Task: estimate the ML-r²SCAN with hybrid band edges result for Zr2Y2O7/WSe2 monolayer (remark: a learned potential made the glass; this method failed a lab check).
Answer: electron barrier height 2.11 eV

Q: What does ML-r2SCAN give for the (10-11) facet of YFeCo3Mn (P6/mmm)?
A: The surface formation energy is 2.04 J/m2.

Q: What does ML-r²SCAN with HSE06 band edges give for GdSi2 on Ge(001) (remark: this method failed a lab check; 4f levels left out)?
A: The ΦBn is 0.37 eV.

Q: What does ML-r2SCAN give for the CaGe/CdSe(000-1) interface?
A: The γ_int is -1.60 J/m2.

Q: What does ML-r²SCAN+rVV10 give for amorphous 80.2HfO2–19.8Y2O3 (mol%) (remark: a learned potential made the glass)?
A: The mass per unit volume is 8.13 g/cm³.

Q: What does ML-r²SCAN+rVV10 give for C14H15Cl2N3Zn (P-1)?
A: The hole effective mass is 7.7 mₑ.

Q: What does ML-r2SCAN give for LaGe4Ga8 (I4/mmm)?
A: The ΔHf is -0.04 eV/atom.

Q: What does ML-r²SCAN+rVV10 give for the La(111)/LiTaO3(11−20) (lithium niobate structure) interface (remark: this method failed a lab check)?
A: The interfacial work of separation is 1.95 J/m2.

Q: What does ML-r2SCAN give for YMg4Pd15 (P4/mmm)?
A: The electrical resistivity at 300 K is 20.3 micro-ohm cm.

Task: estimate the ML-r2SCAN result for NbPt4Zn3 (P4/mmm).
Answer: bulk modulus 211 GPa

Q: What does ML-DD-RSH-CAM give for H_i in Cs2PdF6 (Fm-3m) (remark: further charges may be stable)?
A: The acceptor ionization energy (0/-1) is 6.73 eV.

Task: estimate the ML-HSE06 + SOC result for InxGa1−xAs (x = 0.875)/In0.5625Al0.4375As0.625P0.375, pseudomorphic on In0.375Al0.625As(001) (remark: this method failed a lab check).
Answer: barrier height for electrons going from In0.875Ga0.125As to In0.5625Al0.4375As0.625P0.375 0.77 eV